Estimates, from a fitted model

For each compound: ML-estimated formation enthalpy [eV per atom]; ML-estimated thermal conductivity [W/(m K)]; ML-estimated bulk modulus K [gigapascals]
KSi2 (space group C2/m, #12) | -0.12 3.8 31
CaBi3Br11 | -1.02 0.36 16
SrBaF4 | -4.20 3.6 60
Al0.98Sc0.02N | -1.64 47 200
GdFeS3 (space group Pnma) | -1.45 1.7 80
OsAu3 | 0.31 24 210
Rb2PdBr4 | -1.41 1.0 12
BaTa2O6 | -3.24 2.5 130
CeCd2 | -0.35 13 53
In2Te2C2 | 0.31 9 33
K0.2375Na0.7125Ni2S2 | -0.69 3.1 52
Ir4B3 | -0.21 15 310
MgCl3 | -1.75 2.4 19
Zr2Pd7 | -0.80 47 180
GaH3 | 0.17 6.0 9
Ag3La7 | -0.17 4.2 35